Estimated by a model fitted to DFT

crystal & method & remark & result \\
\hline
I-43m Li3NbO4(110) on R-3m NaInSe2(11-20) & surrogate r2SCAN+rVV10 & - & work per unit area to separate the interface into two free surfaces 0.71 J/m2 \\
Fm-3m NbN(100) on I4/mcm SrS2(001) & surrogate r2SCAN+rVV10 & this method failed a lab check: work of separation & work per unit area to separate the interface into two free surfaces 2.02 J/m2 \\
Ti5Si4 (100)/BiPO4 (0001) & surrogate r2SCAN+rVV10 & this method failed a lab check: work of separation & work per unit area to separate the interface into two free surfaces 2.49 J/m2 \\
Be (0001) on LaScO3 (001) (orthorhombic perovskite type) & surrogate r2SCAN+rVV10 & this method failed a lab check: a work of adhesion's change between two substrates & reversible work per unit area to separate the interface into two free surfaces 1.33 J/m2 \\
InP (100)/As2O5 (100) & surrogate r2SCAN+rVV10 & - & work per unit area to separate the interface into two free surfaces 2.24 J/m2 \\
P6322 BaAl2O4(10-10) on P42/mnm FeGa3(111) & surrogate r2SCAN+rVV10 & - & work per unit area to separate the interface into two free surfaces 1.28 J/m2 \\
Rh(111) on Ta2O5(100) (B-type pentoxide structure) & surrogate r2SCAN+rVV10 & this method failed a lab check: a work of adhesion's change between two substrates & reversible work per unit area to separate the interface into two free surfaces 1.25 J/m2 \\
V3Sn (100)/Ir (111) & surrogate r2SCAN+rVV10 & - & work per unit area to separate the interface into two free surfaces 4.77 J/m2 \\
Pnma CaZrO3(100) on Fd-3m Mg2GeO4(110) & surrogate r2SCAN+rVV10 & - & work per unit area to separate the interface into two free surfaces 3.1 J/m2 \\
P63/mmc PdTe(0001) on C2/m CuAl(001) & surrogate r2SCAN+rVV10 & - & work per unit area to separate the interface into two free surfaces 2.89 J/m2 \\
Ta2C (10-10)/NbB2 (0001) & surrogate r2SCAN+rVV10 & - & work per unit area to separate the interface into two free surfaces 5.85 J/m2 \\
Mo3Al2C (100)/BaS3 (001) & surrogate r2SCAN+rVV10 & this method failed a lab check: work of separation & work per unit area to separate the interface into two free surfaces 2.7 J/m2 \\
B6O (10-11)/TbVO4 (110) & surrogate r2SCAN+rVV10 & - & work per unit area to separate the interface into two free surfaces 2.15 J/m2 \\
fcc Co (100)/KPrS2 (10-14) & surrogate r2SCAN+rVV10 & this method failed a lab check: work of separation & work per unit area to separate the interface into two free surfaces 1.24 J/m2 \\
ScAl3 (100)/Ge3N4 (10-10) & surrogate r2SCAN+rVV10 & this method failed a lab check: work of separation & work per unit area to separate the interface into two free surfaces 2.64 J/m2 \\
Nb (110) on Si-terminated W5Si3 (110) (W5Si3 type) & surrogate r2SCAN+rVV10 & this method has passed no lab check, and failed one on pairs that react & reversible work per unit area to separate the interface into two free surfaces 4.18 J/m2 \\
Rh(001) on LaAlO3(11−20) (rhombohedral perovskite structure) & surrogate r2SCAN+rVV10 & this method failed a lab check: a work of adhesion's change between two substrates & reversible work per unit area to separate the interface into two free surfaces 1.73 J/m2 \\
Nb (110) on SrF2 (110) (fluorite type) & surrogate r2SCAN+rVV10 & this method failed a lab check: a work of adhesion's change between two substrates & reversible work per unit area to separate the interface into two free surfaces 0.67 J/m2 \\
YH2 (111)/Ca2Pt3O8 (0001) & surrogate r2SCAN+rVV10 & this method failed a lab check: work of separation & work per unit area to separate the interface into two free surfaces 4.19 J/m2 \\
Rh (110)/rhombohedral LaAlO3 (0001) & surrogate r2SCAN+rVV10 & this method failed a lab check: work of separation & work per unit area to separate the interface into two free surfaces 1.17 J/m2 \\
Mg (0001)/LaRu2 (110) & surrogate r2SCAN+rVV10 & - & work per unit area to separate the interface into two free surfaces 2.37 J/m2 \\
ThN (100)/IrGe (001) & surrogate r2SCAN+rVV10 & - & work per unit area to separate the interface into two free surfaces 2.71 J/m2 \\
I4/mmm WSi2(110) on P63/mmc Zr(10-11) & surrogate r2SCAN+rVV10 & - & work per unit area to separate the interface into two free surfaces 4.14 J/m2 \\
Pm-3m Ni3Ge(110) on R-3c Ni3C(01-12) & surrogate r2SCAN+rVV10 & - & work per unit area to separate the interface into two free surfaces 4.53 J/m2 \\
Se (10-10)/CeO2 (110) & surrogate r2SCAN+rVV10 & - & work per unit area to separate the interface into two free surfaces 0.42 J/m2 \\
CsPbF3 (110)/AgCl (110) & surrogate r2SCAN+rVV10 & - & work per unit area to separate the interface into two free surfaces 0.46 J/m2 \\
Mo2C (101)/MgTe2O5 (010) & surrogate r2SCAN+rVV10 & this method failed a lab check: work of separation & work per unit area to separate the interface into two free surfaces 2.22 J/m2 \\
HfSi (210)/ZrGe (010) & surrogate r2SCAN+rVV10 & - & work per unit area to separate the interface into two free surfaces 2.72 J/m2 \\
Fm-3m TaN(100) on R3m GeTe(11-20) & surrogate r2SCAN+rVV10 & this method failed a lab check: work of separation & work per unit area to separate the interface into two free surfaces 1.17 J/m2 \\
AgMg (110) on LaScO3 (010) (orthorhombic perovskite type) & surrogate r2SCAN+rVV10 & this method failed a lab check: a work of adhesion's change between two substrates & reversible work per unit area to separate the interface into two free surfaces 1.55 J/m2 \\
Ni (111) on YAlO3 (001) (orthorhombic perovskite type) & surrogate r2SCAN+rVV10 & this method failed a lab check: a work of adhesion's change between two substrates & reversible work per unit area to separate the interface into two free surfaces 1.63 J/m2 \\
Mo5Si3 (101)/InBO3 (10-11) & surrogate r2SCAN+rVV10 & this method failed a lab check: work of separation & work per unit area to separate the interface into two free surfaces 2.18 J/m2 \\